Surrogate-model predictions

ML-predicted HSE06 gives a complex of Au on the Si site and Si on the C site in 4H-SiC (P63mc) (remark: shallow levels aren't counted) a -1/-2 level relative to the VBM of 2.34 eV.

estimated HSE06 predicts that a single S atom replacing O with a vacancy on the Al sublattice as its nearest neighbour in θ-Al2O3 has a binding energy (positive if they attract) (S_O(+1) + v_Al(-1) → S_O–v_Al(0)) of 5.01 eV.

ML-predicted HSE06 predicts that a complex of an extra, interstitial Li atom and an extra, interstitial N atom in β-Ga2O3 (C2/m) has a binding energy for Li_i(+1) + N_i(-1) → Li_i–N_i(0) of 1.05 eV.

ML-estimated HSE06 predicts that the Mn_i defect next to the V_In defect in InGaZnO4 (P2/m) (an ordered alloy) (remark: shallow levels aren't counted) has a E(+3/+2) − E_VBM of 0.27 eV.

ML-predicted HSE06 gives the Nb_Hf substitutional defect and a single Be interstitial side by side in monoclinic HfO2 a binding energy (positive if they attract) (Fermi level at the host's own trapped hole's level) of -0.3 eV.

ML-predicted HSE06 gives the Y_Ga-Ga_i pair in zinc-blende GaAs (F-43m) a binding energy (positive if they attract) (between neutral defects) of 0.27 eV.

ML-predicted r2SCAN gives interstitial Pd [0] in YOF (rhombohedral) a rate-limiting migration barrier of 1.32 eV.

ML-estimated HSE06 predicts that the Al_Ge-Co_i complex in rutile GeO2 (remark: shallow levels aren't counted) has a CBM-referenced depth of ε(+2/+1) of 2.76 eV.

ML-estimated r2SCAN predicts that Mn migration by the interstitial mechanism in Si (Fd-3m) (diamond-cubic, charge +2) has a migration barrier of 0.84 eV.

estimated HSE06 gives Ta in place of one Hf atom beside substitutional As on the O sublattice in Hf0.5Zr0.5O2 in hafnia's polar orthorhombic form, with Hf and Zr in alternate (001) planes (remark: shallow levels aren't counted) a distance of the -2/-3 level below the conduction band of 0.3 eV.

ML-predicted HSE06 gives an interstitial Li atom paired with interstitial F at nearest-neighbour distance in α-quartz SiO2 a stabilization energy of the pair in F_i(-1) + Li_i(+1) → F_i–Li_i(0) of 1.49 eV.

ML-estimated HSE06 predicts that substitutional Sc on the Si site in the first coordination shell of a single Si atom replacing N in β-Si3N4 (P63/m) has an energy gain upon Sc_Si(0) + Si_N(+1) → Sc_Si–Si_N(+1) of 2.1 eV.

ML-estimated HSE06 gives Na substituting for In directly beside C substituting for O in bixbyite In2O3 a binding energy (positive if they attract) (C_O(+4) + Na_In(-2) → C_O–Na_In(+2)) of 3.82 eV.

estimated r2SCAN predicts that palladium hopping via vacancies in Ge (Fd-3m) (diamond-cubic, on Ge's site, paired with a vacancy of Ge, charge -1) has a hopping barrier for long-range diffusion of 0.82 eV.

ML-HSE06 predicts that N on C's site next to interstitial K in diamond has a binding energy (positive if they attract) (Fermi level at the conduction band's bottom) of 2.66 eV.

estimated HSE06 predicts that Na on Zr's site next to Ti on Zr's site in monoclinic ZrO2 has a binding energy (positive if they attract) (Fermi level at the conduction band's bottom) of -0.51 eV.